These calculated values have been blurred a little, so none is exact

- alpha-quartz SiO2, Sn on Si's site next to interstitial Cu: approximate HSE06 (remark: the host may rearrange around Sn_Si–Cu_i(-1); the host may rearrange around Cu_i(-1)) equilibrium binding energy at the conduction band's bottom 1.4 eV
- 4H-SiC in P63mc, B_Si-P_Si complex: approximate HSE06 neutral binding energy 3.49 eV
- bixbyite In2O3, Ga occupying one In site as a nearest neighbour of the Si-on-In substitution: approximate HSE06 E_B (neutral) 0.45 eV
- α-Al2O3 in R-3c, Si at a site normally held by Al with C occupying one O site as its nearest neighbour: approximate HSE06 binding energy associated with C_O(-2) + Si_Al(+1) → C_O–Si_Al(-1) 2.18 eV
- HfO2 in Pca21, substitutional Y on the Hf site paired with the Si_Hf substitutional defect at nearest-neighbour distance: approximate HSE06 Fermi-level-dependent binding energy at mid-gap 0.93 eV
- quartz-type GeO2, F_O-N_O complex: approximate HSE06 (remark: F_O–N_O(0) has rearranged away from the named sites) binding energy (positive if they attract) (between neutral defects) 3.91 eV
- A-La2O3, Al on La's site next to Y on La's site: approximate HSE06 charge-conserving binding energy for Al_La(0) + Y_La(0) → Al_La–Y_La(0) 0.05 eV
- silicon, empty Si lattice site with the N-on-Si substitution as its nearest neighbour: approximate HSE06 energy gain upon N_Si(0) + v_Si(-1) → N_Si–v_Si(-1) 2.51 eV
- wurtzite GaN, nearest-neighbour pair of one As atom in place of a host N atom and the Li_Ga substitutional defect: approximate HSE06 (remark: As_N–Li_Ga(+2) can rearrange into a lower defect; As_N–Li_Ga(+2) has rearranged away from the named sites; As_N–Li_Ga can rearrange into a lower defect) association energy for As_N(+1) + Li_Ga(+1) → As_N–Li_Ga(+2) 3.28 eV
- wurtzite AlN in P63mc, complex of S occupying one N site and the Ge-on-Al substitution at nearest-neighbour separation: approximate HSE06 energy gain upon Ge_Al(-1) + S_N(0) → Ge_Al–S_N(-1) 0.69 eV
- monoclinic ZrO2 in P21/c, Ti_Zr-V_O complex: approximate HSE06 binding energy for Ti_Zr(+1) + v_O(+2) → Ti_Zr–v_O(+3) 0.13 eV
- wurtzite ZnO, S on O's site next to Si on Zn's site: approximate HSE06 binding energy of the complex formed via S_O(0) + Si_Zn(+2) → S_O–Si_Zn(+2) -0.74 eV